Machine-learning estimates for materials that may not exist (not simulated directly):

Formula; Symmetry; Theory; Result
Ni2Mn3Sb(PO4)6; P1, no. 1; ML-r²SCAN+U; log moment slope with log volume 0.15
Y16Fe16Ni7Pd; C2/m, no. 12; ML-r²SCAN; interband ε2 (0.5 eV) 68